Surrogate-model predictions

- fcc Ni(111) on orthorhombic NiSi(011): estimated r2SCAN+rVV10 interface separation energy 3.67 J/m^2
- Fm-3m Al(110) on Pm-3m NiAl(111): estimated r2SCAN+rVV10 interface separation energy 3.6 J/m^2
- I41md TaAs(001) on Pnna GeAsSe(001): estimated r2SCAN+rVV10 (remark: this method failed a lab check: work of separation) interface separation energy 1.82 J/m^2
- P-3m1 CaCd2As2(0001) on P63mc ZnS(0001)A [4H polytype]: estimated r2SCAN+rVV10 interface separation energy 0.35 J/m^2